# ML estimates (not calculations)

When glassy Se55Te29Ge16 is calculated with ML-r²SCAN+rVV10 (remark: a learned potential made the glass), the tensile modulus is 15.4 GPa.

We ran ML-r²SCAN with HSE06 band edges on Pt2Te3 on an O-terminated diamond(111) substrate (remark: this method failed a lab check) and found that its electron injection barrier is 3.73 eV.

When Mg10Mn5GeP2 (P6/mmm) is calculated with ML-r²SCAN+rVV10, the K_0 is 59 GPa.

When manganese hopping between interstitial positions in Mn6Ho5 (P63/mmc) (path: the easiest) is calculated with ML-r²SCAN on a learned potential's paths, the migration energy is 0.70 eV.

When TlSb3S5 (P21/c) is calculated with ML-r²SCAN+rVV10, the G is 13.1 GPa.

When the interface of InScO3 with SrZrO3 (substrate: BiGaO3(001)) is calculated with an ML model of a dielectric-dependent hybrid with spin–orbit coupling (remark: this method failed a lab check), the barrier height for holes going from InScO3 to SrZrO3 is 0.66 eV.

We ran ML-r2SCAN on MnP-type rhodium monogermanide and found that its plasma frequency ω_p is 4.00 eV.

We ran ML-r²SCAN with HSE06's shift on glassy MgO-SiO2 (molar ratio 90:10) (remark: a learned potential made the glass; this method failed a lab check) and found that its estimated band gap energy by the Tauc method is 4.47 eV.

When the interface of β-AlIn0.25Ga0.75O3 with β-(Al0.75In0.25)2O3 (substrate: β-Ga2O3(001)) is calculated with an ML model of a dielectric-dependent hybrid with spin–orbit coupling (remark: this method failed a lab check), the barrier height for holes going from β-AlIn0.25Ga0.75O3 to β-Al1.5In0.5O3 is 0.12 eV.

When Ba2YAsO6 (P21/c) is calculated with ML-r2SCAN, the isotropic average of the lattice thermal conductivity tensor at 300 K without isotopic disorder (phonon Boltzmann equation, r2SCAN meta-GGA) is 3.01 W/(m K).

When La2AlCrS6 (I422) is calculated with an ML model of a calculation of effective masses (r²SCAN on HSE06+D3's structure, without spin-orbit coupling), the average hole effective mass is 1.16 m₀.

When glassy SiO2-La2O3-Y2O3-Ta2O5 (molar ratio 60.1:19.6:11.2:9.1) is calculated with ML-HSE06 (remark: a learned potential made the glass), the estimated E_g (with band tails) is 5.50 eV.